{"formula": "trigonal intermetallic Zn2Ni3Ag4Pd3", "sg": "#157", "xc": "ML-r2SCAN meta-GGA", "predicted band gap E_g [eV]": 0.00}
{"formula": "monoclinic Li1 O8 P3", "sg": "#13", "xc": "ML-r2SCAN+rVV10", "predicted band gap E_g [eV]": 6.32}